{"formula": "orthorhombic copper monotelluride (001) contact to germanium monoxide (100) (Pnma)", "xc": "ML-r2SCAN+rVV10 with HSE06 band edges", "remark": "this method failed a lab check", "ΦBn [eV]": 1.7}
{"formula": "monoclinic Mg10VO12", "sg": "C2, #5", "xc": "ML-PBEsol+U", "low-frequency dielectric constant": 12}
{"formula": "junction between calcium hafnate and PbHf0.25Ti0.75O3 on a (001) SrTiO3 substrate", "xc": "an ML model of a dielectric-dependent hybrid + spin-orbit coupling", "remark": "this method failed a lab check", "conduction band offset of PbHf0.25Ti0.75O3 with respect to CaHfO3 [eV]": -2.9}
{"formula": "monoclinic Mn5H4NCl2O2", "sg": "P21, #4", "xc": "ML-r2SCAN+rVV10", "mh* [mₑ]": 9}
{"formula": "monoclinic CsZr4BeV2Cu3S3", "sg": "Cc, #9", "case": "neutral copper vacancy (Vac_Cu), Cu-rich", "xc": "ML-r2SCAN", "formation enthalpy [eV]": 1.2}
{"formula": "LaAgTiO4", "sg": "P4/nmm", "xc": "ML-r2SCAN", "low-frequency dielectric constant": 33}
{"formula": "P63/mmc Ru2B3(10-12) on Immm LiC(101)", "xc": "ML-r2SCAN+rVV10 with HSE06 band edges", "remark": "this method failed a lab check", "ΦBn [eV]": 1.1}
{"formula": "monoclinic neodymium dititanate (0 0 1)", "sg": "P21, #4", "xc": "ML-RPBE", "*CO adsorption energy ΔE from RPBE [eV]": -0.2}
{"formula": "cubic Mn4Rh9Al3", "sg": "Pm-3m, #221", "xc": "ML-r2SCAN", "intrinsic resistivity at 300 K [micro-ohm cm]": 22}
{"formula": "amorphous Si-Mg-B-O (cation ratio Si:Mg:B = 83:9:8)", "xc": "ML-r2SCAN with HSE06's shift", "remark": "a learned potential made the glass; this method failed a lab check", "predicted Tauc band gap [eV]": 7.3}
{"formula": "Ta17Sb3Se4", "sg": "Cmm2", "xc": "ML-r2SCAN", "bulk modulus B [GPa]": 89}
{"formula": "cubic strontium fluoride (110)/monoclinic gallium(III) selenide (010) heterojunction, fit 2", "xc": "ML-r2SCAN+rVV10 with HSE06 band edges", "valence band offset of SrF2 with respect to Ga2Se3 [eV]": -4.6}
{"formula": "monoclinic Mg3Zn3NiIr2Pd6", "sg": "C2/m, #12", "xc": "ML-r2SCAN", "formation enthalpy [eV/atom]": -0.4}
{"formula": "monoclinic CsKZrS3", "sg": "C2/c, #15", "case": "oxygen atom occupying a sulfur lattice site (O_S), in the growth that favours it most", "xc": "ML-r2SCAN+rVV10 with HSE06 band edges", "remark": "further charges may be stable", "ΔHf (EF = E_VBM + Eg/2) [eV]": 0.6}
{"formula": "amorphous Si0.564N0.436:H (22 at.% H, 2.465 g/cm3)", "xc": "ML-r2SCAN", "remark": "a learned potential made the glass", "static k value": 9}
{"formula": "Sr3Ir4P4", "sg": "Immm", "xc": "ML-r2SCAN", "bulk modulus B [GPa]": 128}
{"formula": "orthorhombic perovskite gadolinium orthogallate (110) deposited on orthorhombic zinc germanium nitride (100)", "xc": "ML-r2SCAN+rVV10", "remark": "this method failed a lab check", "ideal work of separation (W_sep) [J/m²]": 2.3}
{"formula": "HfPd3/AlGaAs2(001)", "xc": "ML-r2SCAN", "interfacial energy per unit area (γ_int) [J/m²]": 1.2}
{"formula": "cubic bismuth ruthenate", "sg": "Fd-3m, #227", "xc": "ML-r2SCAN", "bulk modulus B [GPa]": 191}
{"formula": "monolayer GaTe on TiN(100)", "xc": "ML-r2SCAN+rVV10 with HSE06 band edges", "remark": "this method failed a lab check", "ΦBn [eV]": 0.2}
{"formula": "tetragonal La3AlOSe5", "sg": "P42/mmc, #131", "xc": "ML-r2SCAN", "electronic dielectric permittivity εel (r2SCAN meta-GGA)": 6.9}
{"formula": "cubic gallium antimonide (110)/tetragonal AlInAs2(100) [zincblende (110)] heterojunction", "xc": "ML-r2SCAN+rVV10 with HSE06 band edges", "valence band offset of GaSb with respect to AlInAs2 [eV]": 0.7}
{"formula": "amorphous Sr41Sc32Si27 oxide", "xc": "ML-r2SCAN", "remark": "a learned potential made the glass", "predicted band gap including tail states [eV]": 4.1}
{"formula": "amorphous Hf-La-Ge-Al-O (cation ratio Hf:La:Ge:Al = 65:21:9:5)", "xc": "ML-r2SCAN+rVV10", "remark": "a learned potential made the glass", "E-modulus [GPa]": 121}